Output of a DFT surrogate for known or invented materials

Ag2Pd (P4/mmm, #123)
functional: ML-r2SCAN+rVV10
shear elastic modulus: 42 GPa

AlO6Rb2Re (Fm-3m, #225)
functional: ML-r2SCAN+rVV10
shear elastic modulus: 103 GPa